* Al27CaMn7Pd7 (No. 173), Al hopping between interstitial positions, path: the easiest: ML-r²SCAN on a learned potential's paths E_mig 0.92 eV
* BaNi3O6 (No. 12), Ba vacancy migration, ion charge: 2, path: the easiest: ML-HSE06 on a learned potential's paths E_mig 1.25 eV
* GeLiRu (No. 129), Li vacancy migration, path: the easiest: ML-r²SCAN on a learned potential's paths E_mig 0.64 eV
* O9Sb2Sr4 (No. 165), Sr vacancy migration, ion charge: 2, path: the easiest: ML-r²SCAN on a learned potential's paths E_mig 0.88 eV